Sr₃La₂Au₄Zn₂ in P3̄m1 was studied in ML-r²SCAN, where its bulk modulus equals 43.8 GPa. Within ML-r2SCAN with HSE06's shift, glassy Ge₀.₄₁In₀.₃₅Te₀.₂₄ (remark: a learned potential made the glass; this method failed a lab check) is found to have an estimated Tauc gap energy E_T of 0.27 eV. Within ML-r2SCAN+rVV10, Y₈PtSe₄S₃ in R3̄m is found to have an enthalpy of formation of -2.08 eV atom⁻¹. A (1 3 1)-oriented surface of Ti₂CoZn₂ in Cmmm was studied in ML-r²SCAN, where its work function Φ equals 4.20 eV.